{"compound": "Ca4Be5Ga5Rh2", "space_group": "Cmcm, #63", "method": "ML-DFT-r2SCAN", "electrical resistivity times electron MFP [×10⁻¹⁶ Ω m²]": 22.7}
{"compound": "V5Cr4Au", "space_group": "P4/mmm", "method": "ML-DFT-r2SCAN", "unscreened plasma energy (minimum over polarisation directions) [eV]": 2.66}